Hg₂PrRaSb₂ in P6̄m2, hexagonal | ML-PBEsol | Young's modulus (Y) 59 GPa
Ca₂OTe in P4/nmm, tetragonal | ML-r2SCAN+rVV10 | zone-center wavenumber ν_LO of the highest longitudinal mode 513 cm-1
NpBi₂Rb₂Se₆ in C2/m, monoclinic | ML-r2SCAN+rVV10 | m*_DOS,h 4.6 m₀
Al₅CoNi₄ in P4/mmm, tetragonal | ML-r²SCAN | R(450 nm) 40.9 %